Estimates, from a fitted model

For each compound: ML-estimated volume per atom [Å³ per atom]; ML-estimated modulus of elasticity [GPa]; ML-estimated melting temperature T_m [K]; ML-estimated linear thermal expansion coefficient [10⁻⁶/K]
NiPS0.85O0.15: 14.1 161 1160 12
Au2P8Se3H2 (Pbcm): 20 36.1 706 17
ErCe12: 33 34.1 839 7.6
Nd4V6O21: 13.8 101 1600 6.3
TmMo0.08Zn0.92: 22 97 1309 14
ErBi2S4Br: 25 57 1255 15
CsVBP2HO9: 13.0 75 1171 13
Dy3GaSrS7 (P63): 22 88 1620 11